Estimated by a model fitted to DFT

Compound & Symmetry & System & Functional & Remark & Result \\
\hline
low quartz (SiO2) & - & Ba_Si-S_O pair & estimated HSE06 & shallow levels aren't counted & energy of the +1/0 transition below the conduction band bottom 5.02 eV \\
InGaZnO4 & P2/m & substitutional Al on the In sublattice next to a P atom occupying an In site, an ordered alloy & estimated HSE06 & shallow levels aren't counted & +2/0 thermodynamic level below the CBM 0.15 eV \\
wurtzite BeO & P63mc & B_Be-La_Be pair & ML-HSE06 & shallow levels aren't counted & CBM-referenced depth of ε(+2/0) 3.17 eV \\
alpha-Al2O3 & - & first-neighbour pair formed by one Na atom in an interstitial position and Be substituting for Al & estimated HSE06 & shallow levels aren't counted & 0/-2 thermodynamic level below the CBM 0.02 eV \\
zinc-blende SiGe & F-43m & C-on-Ge substitution and a vacancy left by a missing Si atom on neighbouring sites, an ordered alloy & ML-estimated HSE06 & shallow levels aren't counted & ε(+1/0) measured down from the conduction band edge 1.06 eV \\
monoclinic ZrO2 & P21/c & As_O-N_O complex & surrogate HSE06 & shallow levels aren't counted & transition level below conduction band (+8/+6) 4.65 eV \\
Si-I & - & P in place of one Si atom paired with a Fe interstitial & ML-HSE06 & shallow levels aren't counted & energy of the +2/+1 transition below the conduction band bottom 0.86 eV \\
hafnon, HfSiO4 & - & 1NN complex of a single Ga atom replacing Si with a single Be atom replacing Hf & surrogate HSE06 & shallow levels aren't counted & ε(0/-1) measured down from the conduction band edge 6.13 eV \\
bixbyite Y2O3 & - & complex of an Al_Y substitution and substitutional Ta on the Y sublattice & ML-predicted HSE06 & shallow levels aren't counted & +1/0 thermodynamic level below the CBM 0.82 eV \\
beta-Ga2O3 & C2/m & single Al atom replacing Ga paired with the C interstitial at nearest-neighbour distance & ML-HSE06 & shallow levels aren't counted & depth of the +1/0 level below the CBM 0.84 eV \\
m-HfO2 & - & V_O-Cu_i pair & ML-HSE06 & shallow levels aren't counted & -2/-3 thermodynamic level below the CBM 0.1 eV \\
bulk hexagonal BN & - & Lu on B's site next to P on B's site & surrogate HSE06 & shallow levels aren't counted & energy of the +2/+1 transition below the conduction band bottom 2.64 eV \\